Surrogate-model predictions

diamond cubic Si (Fd-3m), Te on Si's site next to interstitial K / estimated HSE06 / complex binding energy for Te_Si^{••} + K_i^{•} ⇌ (Te_Si-K_i)^{•••} (energy released on pairing) -0.7 eV
monoclinic ZrO2 (P21/c), Li on Zr's site next to interstitial Co / ML-estimated HSE06 / complex binding energy for neutral pair from neutral constituents (energy released on pairing) 6.48 eV
zinc-blende GaSb (F-43m), Mg on Ga's site next to interstitial Mn / estimated HSE06 / complex binding energy for Mg_Ga′ + Mn_i^{•} ⇌ (Mg_Ga-Mn_i)^{×} (energy released on pairing) 0.48 eV
SiC (P63mc), Ni migration by the interstitial mechanism, 4H, charge +2 / ML-r2SCAN / migration barrier 2.22 eV